Learned estimates of DFT results (not calculations):

When ruthenium aluminide (110)/1L-phosphorene is calculated with ML-r2SCAN+rVV10 with HSE06 band edges (remark: this method failed a lab check), the electron barrier is 0.43 eV.
We ran ML-HSE06 + spin-orbit coupling on the junction between InAs1−xSbx (x = 0.125) and HgxZn1−xSe (x = 0.3125), (001) orientation, at the in-plane lattice constant of In0.3125Ga0.6875Sb (remark: this method failed a lab check) and found that its hole barrier from the first layer into the second is 0.37 eV.
We ran ML-r2SCAN+U on MnGeGaO5 (space group P-1, no. 2) and found that its estimated band gap is 1.66 eV.
We ran ML-r2SCAN+rVV10 on ScPO (space group Pcca, no. 54) and found that its formation energy is -2.45 eV/atom.
When monolayer GaTe on CoSi2(111) is calculated with ML-r2SCAN+rVV10 with HSE06 band edges (remark: this method failed a lab check), the electron barrier is 1.27 eV.
When ScPdRhCu (space group I-4m2) is calculated with ML-r²SCAN, the estimated band gap is 0.00 eV.
When NaY2RuO6 (space group P21/c, no. 14) is calculated with ML-r2SCAN and HSE06, the static dielectric constant is 18.2.
When Zr6Ni16Sn7 (space group Fm-3m, no. 225) is calculated with ML-r²SCAN, the phonon-limited resistivity at 300 K is 83 μΩ cm.